Estimates, from a fitted model

For each compound: ML-estimated thermal conductivity k [W/(m K)]; ML-estimated energy of formation [eV/atom]; ML-estimated melting temperature [K]; ML-estimated bulk modulus [GPa]
AgInMgSe5Zn2 1.02 -0.80 1283 51
RuSe3 4.51 -0.46 1195 76
Ba2ZnPtO5 [P-4b2, tetragonal] 1.88 -2.06 1735 107
Ta3Cl4F11 1.27 -2.79 436 12.1
HfIrSn 8.2 -0.83 2004 172
Zn0.67Mn0.33Te 3.00 -0.57 1277 41.9
Ca1.004Mg0.982Fe0.011Mn0.0021Co0.0009C2O6 5.6 -2.38 1311 98
Cu3BiS4 1.79 -0.29 952 71
CdAsS3 1.14 -0.37 877 33.1
Lu3BAsS6Br3 0.95 -1.47 1159 32.5
IrSiTe3 2.60 -0.28 1201 44.1
BaAs1.95P0.05O6 3.55 -2.06 1367 78
K9TbTe6 0.89 -1.26 1203 17.4
ZrPO4 6.2 -3.13 1746 130
Ga2Cu2O5 5.4 -1.60 1689 123
YCuSO 2.53 -2.31 1760 99
LiY0.21Lu0.79F4 3.80 -4.03 1128 85
Mn0.95Ru0.05O2 15.1 -1.81 1717 185
Rb2Ge0.96Si0.04Se3 0.63 -1.02 859 15.5
Zn0.99Be0.01Se 10.7 -0.86 1741 65
Hf2B0.1C0.9S 30.1 -1.49 3038 200
Li0.96Pd0.04MgBi 4.09 -0.51 986 35.8
Ce2Er3Tm9S22 1.19 -2.34 1880 79
Pt3Cu2Rh 48.8 -0.07 1503 230
CsYBeSe3 1.20 -1.64 1548 28.2
AlAgGe2O6 2.86 -2.05 1369 122
NaGaS2 3.50 -1.18 1167 36.0
Mg4Ti13Se30 1.05 -1.24 1355 58
K3Sb2I6Br3 0.315 -1.00 745 13.5
Au0.5225Pd0.0275Tl0.4InTe2 0.460 -0.31 891 31.1
Ag2BaSiS4 0.54 -1.06 1276 49.6
Ag3SbSe4 0.435 -0.15 849 38.7